{"compound": "interface of β-AlIn0.25Ga0.75O3 with β-(Al0.75In0.25)2O3, pseudomorphic on β-Ga2O3(010)", "method": "an ML model of a dielectric-dependent hybrid + SOC", "remark": "this method failed a lab check", "conduction band offset (β-Al1.5In0.5O3 relative to β-AlIn0.25Ga0.75O3) [eV]": 0.2}
{"compound": "interface of LaLuO3 with LaAl0.25Ga0.75O3, pseudomorphic on Sr0.5Pb0.5Zr0.25Ti0.75O3(001)", "method": "an ML model of a dielectric-dependent hybrid + SOC", "remark": "this method failed a lab check", "conduction band offset (LaAl0.25Ga0.75O3 relative to LaLuO3) [eV]": -1.4}
{"compound": "KNbO3/PbHf0.5Sn0.5O3 on LaGa0.5Sc0.5O3(001)", "method": "an ML model of a dielectric-dependent hybrid + SOC", "remark": "this method failed a lab check", "conduction band offset (PbHf0.5Sn0.5O3 relative to KNbO3) [eV]": 1.0}
{"compound": "AgTaO3/K0.5Ag0.5TaO3 on BaTiO3(001)", "method": "an ML model of a dielectric-dependent hybrid + SOC", "remark": "this method failed a lab check", "conduction band offset (K0.5Ag0.5TaO3 relative to AgTaO3) [eV]": 0.0}
{"compound": "interface of Sr0.5Pb0.5Hf0.5Sn0.5O3 with Sr0.5Pb0.5Hf0.25Ti0.75O3, pseudomorphic on KNbSe3(001)", "method": "an ML model of a dielectric-dependent hybrid + SOC", "remark": "this method failed a lab check", "conduction band offset (Sr0.5Pb0.5Hf0.25Ti0.75O3 relative to Sr0.5Pb0.5Hf0.5Sn0.5O3) [eV]": -1.3}
{"compound": "Ba0.5Sr0.5Zr0.25Sn0.75O3/BiGa0.25Sc0.75O3 on GdScO3(001)", "method": "an ML model of a dielectric-dependent hybrid + SOC", "remark": "this method failed a lab check", "conduction band offset (BiGa0.25Sc0.75O3 relative to Ba0.5Sr0.5Zr0.25Sn0.75O3) [eV]": -0.3}
{"compound": "interface of Y0.5Bi0.5Al0.25In0.75O3 with Na0.5Ag0.5TaO3, pseudomorphic on PbHfO3(001)", "method": "an ML model of a dielectric-dependent hybrid + SOC", "remark": "this method failed a lab check", "conduction band offset (Na0.5Ag0.5TaO3 relative to Y0.5Bi0.5Al0.25In0.75O3) [eV]": -0.8}
{"compound": "Sr0.5Pb0.5Zr0.5Hf0.5O3/LaYO3 on LaYO3(001)", "method": "an ML model of a dielectric-dependent hybrid + SOC", "remark": "this method failed a lab check", "conduction band offset (LaYO3 relative to Sr0.5Pb0.5Zr0.5Hf0.5O3) [eV]": 2.0}